Estimates for ideal, clean interfaces

YGe3(001) (Cmcm)/Ta3AlC2(0001) (P6_3/mmc) | estimated r2SCAN+rVV10 | work of separation W_sep 3.48 J m⁻²
NbAu2(11-20) (P6/mmm)/HfMo2(100) (Fd-3m) | estimated r2SCAN+rVV10 | work of separation W_sep 4.54 J m⁻²
dinickel silicide (001) (Pnma)/hafnium oxide (210) (Pca2_1) | estimated r2SCAN+rVV10 (remark: this method failed a lab check: work of separation) | work of separation W_sep 1.75 J m⁻²
yttrium phosphide (100) (Fm-3m)/manganese(II) oxide (100) (Fm-3m) | estimated r2SCAN+rVV10 (remark: this method failed a lab check: work of separation) | work of separation W_sep 1 J m⁻²
YZn(111) (Pm-3m)/hafnium disulfide (0001) (P-3m1) | estimated r2SCAN+rVV10 (remark: this method failed a lab check: work of separation) | work of separation W_sep 1.74 J m⁻²
molybdenum dioxide (100) (P4_2/mnm)/NbRu(101) (P4/mmm) | estimated r2SCAN+rVV10 | work of separation W_sep 2.77 J m⁻²
P63/mmc Zn(0001) on P-3m1 SiTe2(01-11) | estimated r2SCAN+rVV10 | work of separation W_sep 0.54 J m⁻²
I4/mcm Ir3Si(110) on Fm-3m Co2MnGa(110) | estimated r2SCAN+rVV10 | work of separation W_sep 4.88 J m⁻²
ruthenium(10-11) (P6_3/mmc)/dimolybdenum carbide (111) (Pbcn) | estimated r2SCAN+rVV10 | work of separation W_sep 4.84 J m⁻²
gallium arsenate (0001) (P3_121)/rubidium selenide (111) (Fm-3m) | estimated r2SCAN+rVV10 | work of separation W_sep 1.18 J m⁻²
tungsten(110) (Im-3m)/gadolinium antimonide (100) (Fm-3m) | estimated r2SCAN+rVV10 | work of separation W_sep 2.95 J m⁻²
iron(110) (Im-3m)/CaNb2O4(100) (Pbcm) | estimated r2SCAN+rVV10 (remark: this method failed a lab check: work of separation) | work of separation W_sep 2 J m⁻²
molybdenum monocarbide (11-20) (P-6m2)/LaCuO3(11-20) (R-3c) | estimated r2SCAN+rVV10 | work of separation W_sep 3.87 J m⁻²
zirconium diboride (11-20) (P6/mmm)/AgYTe2(101) (P-42_1m) | estimated r2SCAN+rVV10 (remark: this method failed a lab check: work of separation) | work of separation W_sep 1.7 J m⁻²
P-6m2 MoC(10-10) on I-42d CuGaTe2(110) | estimated r2SCAN+rVV10 (remark: this method failed a lab check: work of separation) | work of separation W_sep 1.37 J m⁻²
magnesium(0001) deposited on lanthanum indate (100) (orthorhombic perovskite type) | estimated r2SCAN+rVV10 (remark: this method failed a lab check: a work of adhesion's change between two substrates) | work of separation W_sep 1.85 J m⁻²
R-3m YOF(01-12) on Fm-3m CdF2(111) | estimated r2SCAN+rVV10 | work of separation W_sep 1.61 J m⁻²
iridium(111) deposited on Ta-terminated Ta2AlC(0001) (211 MAX type) | estimated r2SCAN+rVV10 (remark: this method has passed no lab check, and failed one on pairs that react) | work of separation W_sep 6.31 J m⁻²
strontium hydride bromide (001) (P4/nmm)/zinc tungstate (010) (P2/c) | estimated r2SCAN+rVV10 | work of separation W_sep 0.31 J m⁻²
copper(100) (Fm-3m)/Ag2BaSnSe4(001) (I222) | estimated r2SCAN+rVV10 (remark: this method failed a lab check: work of separation) | work of separation W_sep 1.44 J m⁻²
PtSn(10-10) (P6_3/mmc)/CoSn(10-10) (P6/mmm) | estimated r2SCAN+rVV10 | work of separation W_sep 2.74 J m⁻²
R32 Ni3Se2(10-11) on F-43m NbFeSb(100) | estimated r2SCAN+rVV10 (remark: this method failed a lab check: work of separation) | work of separation W_sep 2.14 J m⁻²
Ta2Ni(110) (I4/mcm)/molybdenum disulfide (0001) (P6_3/mmc) | estimated r2SCAN+rVV10 (remark: this method failed a lab check: work of separation) | work of separation W_sep 1.96 J m⁻²
P4/nmm InBi(102) on I-42d CdSnAs2(110) | estimated r2SCAN+rVV10 (remark: this method failed a lab check: work of separation) | work of separation W_sep 0.59 J m⁻²
P6222 NbGe2(0001) on P42/nmc HfO2(001) | estimated r2SCAN+rVV10 (remark: this method failed a lab check: work of separation) | work of separation W_sep 1.5 J m⁻²
tin(101) (I4_1/amd)/iron platinum (001) (P4/mmm) | estimated r2SCAN+rVV10 | work of separation W_sep 3.31 J m⁻²
cobalt monogermanide (100) (C2/m)/ditantalum silicide (211) (I4/mcm) | estimated r2SCAN+rVV10 | work of separation W_sep 3.86 J m⁻²
tantalum triselenide (001) (P2_1/m)/cobalt(10-11) (P6_3/mmc) | estimated r2SCAN+rVV10 | work of separation W_sep 1.94 J m⁻²
copper tantalum sulfide (110) (P-43m)/bismuth metasilicate (110) (Cmc2_1) | estimated r2SCAN+rVV10 | work of separation W_sep 1 J m⁻²
Fm-3m ErAs(100) on Cmcm Y3Ge4(001) | estimated r2SCAN+rVV10 | work of separation W_sep 1.29 J m⁻²
niobium triselenide (10-1) (P2_1/m)/Ir4Si5(001) (P2_1/m) | estimated r2SCAN+rVV10 | work of separation W_sep 0.91 J m⁻²
YAg(111) (Pm-3m)/TbNiSb(110) (F-43m) | estimated r2SCAN+rVV10 (remark: this method failed a lab check: work of separation) | work of separation W_sep 2.24 J m⁻²